Task: estimate the ML-r²SCAN+rVV10 result for a film of RbAu(110) (Pm3̄m) on CaO(100) (Fm3̄m) (remark: this method failed a lab check).
Answer: work of separation per unit area 0.4 J m-2

Task: estimate the ML-r2SCAN result for diamond(100) contacted by RhSb.
Answer: interfacial energy σ 4.5 J m-2

Q: What does ML-r²SCAN, quasi-harmonic to first order give for Hf3Ta3IrW (Pm-3n)?
A: The r²SCAN orientation-averaged coefficient of linear thermal expansion at room temperature is 6 10⁻⁶/K.

Task: estimate the ML-r²SCAN+rVV10 result for Al6 Cs2 S12 Si1 (C2).
Answer: average electron effective mass 0.7 m0

Q: What does ML-RPBE give for the (010) surface of Li7Zr2Ti6V3N18 (Ama2)?
A: The adsorption energy of atomic hydrogen at the GGA-RPBE level is -0.8 eV.

Task: estimate the ML-r2SCAN result for La in W at 600 K.
Answer: intergranular segregation free energy -2.7 eV

Task: estimate the ML-r²SCAN+rVV10 result for ordered K₀.₈Rb₀.₂I (Immm).
Answer: effective mass (holes) 2.1 m0

Q: What does ML-PBEsol give for Al18 Co8 Fe1 Mn9 (C2/m)?
A: The K0 is 173 GPa.

Task: estimate the ML-r2SCAN result for Hf1 O3 Y2 (Immm).
Answer: free-carrier plasma frequency 3.0 eV

Task: estimate the ML-r2SCAN result for the (201̄) surface plane of Ge3 Pt9 Y2 (C2/c).
Answer: vacuum work function 4.7 eV

Task: estimate the ML-r²SCAN+rVV10 result for non-crystalline SiO₂-Al₂O₃-P₂O₅ (molar ratio 81.7:11.2:7.1) (remark: a learned potential made the glass).
Answer: mass per unit volume 2.3 g cm⁻³

Task: estimate the ML-r²SCAN+rVV10 result for K1 Li1 Se3 Th1 (Cmcm).
Answer: average electron effective mass 1.0 m0